Machine-learning estimates, not calculations

ML-r2SCAN+rVV10 run on CsCl-type TmTl (111)/fcc Au (111) junction finished: ideal work of separation (W_sep) = 2.6 J/m2
ML-r2SCAN+rVV10 run on hexagonal PtSn (10-10)/rhombohedral CuRhO2 (01-12) junction (remark: this method failed a lab check: work of separation) finished: ideal work of separation (W_sep) = 1.5 J/m2
ML-r2SCAN+rVV10 run on WC-type MoP (10-10)/tetragonal HfO2 (101) junction (remark: this method failed a lab check: work of separation) finished: ideal work of separation (W_sep) = 1.1 J/m2
ML-r2SCAN+rVV10 run on cubic TaN (100)/pyrite-type PdSb2 (100) junction finished: ideal work of separation (W_sep) = 1.2 J/m2